Machine-learning estimates for known or invented materials (not calculations):

ML-r²SCAN+rVV10 with HSE06 band edges run on RuO2 (110)/ML α-In2Se3 (octahedral In down) junction (remark: this method failed a lab check) finished: Ec − EF at the interface = 0.1 eV
ML-r²SCAN+rVV10 with HSE06 band edges run on V (110)/ML MoSi2N4 junction (remark: this method failed a lab check) finished: Ec − EF at the interface = 0.1 eV
ML-r²SCAN+rVV10 with HSE06 band edges run on monolayer WSSe (Se side down) on HfSiS (remark: this method failed a lab check) finished: Ec − EF at the interface = 1.5 eV
ML-r²SCAN+rVV10 with HSE06 band edges run on monolayer Bi2Te3 on Ta2Se (remark: this method failed a lab check) finished: Ec − EF at the interface = -0.7 eV
ML-r²SCAN+rVV10 with HSE06 band edges run on Sb (01-12)/ML SnS2 junction (remark: this method failed a lab check) finished: Ec − EF at the interface = 0.2 eV
ML-r²SCAN+rVV10 with HSE06 band edges run on Ni (111)/ML GaSe junction (remark: this method failed a lab check) finished: Ec − EF at the interface = 0.9 eV
ML-r²SCAN+rVV10 with HSE06 band edges run on Zn (0001)/ML GeS junction (remark: this method failed a lab check) finished: Ec − EF at the interface = 0.9 eV
ML-r²SCAN+rVV10 with HSE06 band edges run on ZrSiS/ML MoS2 junction (remark: this method failed a lab check) finished: Ec − EF at the interface = 0.7 eV
ML-r²SCAN+rVV10 with HSE06 band edges run on As (01-12)/ML GeSe junction (remark: this method failed a lab check) finished: Ec − EF at the interface = 1.2 eV
ML-r²SCAN+rVV10 with HSE06 band edges run on Rh (110)/ML SnSe junction (remark: this method failed a lab check) finished: Ec − EF at the interface = 0.6 eV
ML-r²SCAN+rVV10 with HSE06 band edges run on Cu (100)/ML MoSe2 junction (remark: this method failed a lab check) finished: Ec − EF at the interface = 0.7 eV
ML-r²SCAN+rVV10 with HSE06 band edges run on Ni (111)/ML BiOI junction (remark: this method failed a lab check) finished: Ec − EF at the interface = -0.6 eV
ML-r²SCAN+rVV10 with HSE06 band edges run on TaS2/ML BiOI junction (remark: this method failed a lab check) finished: Ec − EF at the interface = 1.2 eV
ML-r²SCAN+rVV10 with HSE06 band edges run on NiSi2 (110)/ML WSSe (Se side down) junction (remark: this method failed a lab check) finished: Ec − EF at the interface = 1.5 eV
ML-r²SCAN+rVV10 with HSE06 band edges run on NiSi2 (110)/ML PtS2 junction (remark: this method failed a lab check) finished: Ec − EF at the interface = 0.9 eV
ML-r²SCAN+rVV10 with HSE06 band edges run on VSe2/ML MoS2 junction (remark: this method failed a lab check) finished: Ec − EF at the interface = 1.0 eV
ML-r²SCAN+rVV10 with HSE06 band edges run on Ag (110)/ML WSSe (Se side down) junction (remark: this method failed a lab check) finished: Ec − EF at the interface = 0.6 eV
ML-r²SCAN+rVV10 with HSE06 band edges run on Al (111)/ML WSSe (Se side down) junction (remark: this method failed a lab check) finished: Ec − EF at the interface = 0.9 eV
ML-r²SCAN+rVV10 with HSE06 band edges run on TiSe2/ML MoSSe (Se side down) junction (remark: this method failed a lab check) finished: Ec − EF at the interface = 1.7 eV
ML-r²SCAN+rVV10 with HSE06 band edges run on monolayer SnO on Sc(10-10) (remark: this method failed a lab check) finished: Ec − EF at the interface = 1.9 eV
ML-r²SCAN+rVV10 with HSE06 band edges run on Pt (111)/ML GeS junction (remark: this method failed a lab check) finished: Ec − EF at the interface = 1.2 eV
ML-r²SCAN+rVV10 with HSE06 band edges run on HfSiS/ML SnS junction (remark: this method failed a lab check) finished: Ec − EF at the interface = 1.6 eV
ML-r²SCAN+rVV10 with HSE06 band edges run on PdBi2/ML BiOBr junction (remark: this method failed a lab check) finished: Ec − EF at the interface = -0.4 eV
ML-r²SCAN+rVV10 with HSE06 band edges run on NiSi2 (111)/ML GeS junction (remark: this method failed a lab check) finished: Ec − EF at the interface = 1.1 eV
ML-r²SCAN+rVV10 with HSE06 band edges run on Cu (100)/ML WSe2 junction (remark: this method failed a lab check) finished: Ec − EF at the interface = 0.7 eV
ML-r²SCAN+rVV10 with HSE06 band edges run on Hf (0001)/ML α-In2Se3 (tetrahedral In down) junction (remark: this method failed a lab check) finished: Ec − EF at the interface = 0.6 eV
ML-r²SCAN+rVV10 with HSE06 band edges run on TiSe2/ML WSe2 junction (remark: this method failed a lab check) finished: Ec − EF at the interface = 1.8 eV
ML-r²SCAN+rVV10 with HSE06 band edges run on monolayer MoSe2 on Cd(0001) (remark: this method failed a lab check) finished: Ec − EF at the interface = 0.4 eV
ML-r²SCAN+rVV10 with HSE06 band edges run on Sn (101)/ML TiS3 junction (remark: this method failed a lab check) finished: Ec − EF at the interface = 0.2 eV
ML-r²SCAN+rVV10 with HSE06 band edges run on Au (110)/ML TiS3 junction (remark: this method failed a lab check) finished: Ec − EF at the interface = 0.2 eV
ML-r²SCAN+rVV10 with HSE06 band edges run on IrO2 (110)/ML BiOI junction (remark: this method failed a lab check) finished: Ec − EF at the interface = 0.0 eV
ML-r²SCAN+rVV10 with HSE06 band edges run on Pt (110)/ML SnSe2 junction (remark: this method failed a lab check) finished: Ec − EF at the interface = 0.1 eV